| crystal | symmetry | case | functional | remark | result |
|---|---|---|---|---|---|
| glassy H66Si18C10N6 (2.273 g/cm3) | - | - | ML-r2SCAN+rVV10 | a learned potential made the glass | formation energy -0.05 eV/atom |
| VS2/PtTe2 monolayer | - | - | ML-r2SCAN+rVV10 | - | unrelaxed work of separation 0.34 J/m² |
| rhombohedral Bi2Te3(0001) with a β-Ba2TiO4(001) overlayer | - | - | ML-r2SCAN+rVV10 | this method failed a lab check | work of separation 0.27 J/m² |
| cubic Na2S(111) on a rhombohedral MgAl2Se4(0001) substrate, coincidence cell 2 | - | - | ML-r2SCAN+rVV10 with HSE06 band edges | - | valence offset (film less substrate) 0.52 eV |
| Yb2GaAsO6 | C2/m, monoclinic | (11-1)-oriented surface | ML-r2SCAN | - | surface energy 0.87 J/m² |
| Sr7Mn4O15 | P2_1/c, monoclinic | - | ML-r2SCAN+U | - | hole mass 22.1 m_e |
| zinc-blende ZnO | - | Tm-on-Zn substitution (Tm_Zn), in the growth that favours it most | ML-r2SCAN with HSE06 band edges | further charges may be stable | formation energy with Fermi level in mid gap -0.16 eV |
| SrLa2Al2O7 | Cmcm, orthorhombic | - | ML-r2SCAN | - | hole mass 2.32 m_e |
| monolayer WSi2N4 on TaC(100) | - | - | ML-r2SCAN+rVV10 | - | unrelaxed work of separation 0.44 J/m² |
| glassy 78.5SiO2–6.1B2O3–11SrO–4.4Al2O3 (mol%) | - | - | ML-r2SCAN with HSE06's shift | a learned potential made the glass; this method failed a lab check | predicted Tauc gap 7.05 eV |
| ZrPt3 on AlGaN2(10-10) | - | - | ML-r2SCAN with HSE06 band edges | this method failed a lab check | electron barrier 2.03 eV |
| Sc2VTe | R-3m, rhombohedral | (10-14)-oriented surface | ML-r2SCAN | - | surface energy 0.74 J/m² |
| MgTeO4 | Pbcn, orthorhombic | vacancy on the O sublattice (V_O) | ML-r2SCAN with HSE06 band edges | further charges may be stable | transition level above valence band (+1/0) 1.79 eV |
| La3Ga5GeO14 | P321 | (11-21) surface | ML-r2SCAN | - | ionization energy 6.22 eV |
| HfZr2Cd2Se6S8 | P-1, triclinic | at 300 K | ML-r2SCAN+rVV10 | - | isotopically pure lattice thermal conductivity 1.41 W/(m K) |
| KPt3In5Ga | Pmmn, orthorhombic | - | ML-r2SCAN+rVV10 | - | plasma frequency 4.42 eV |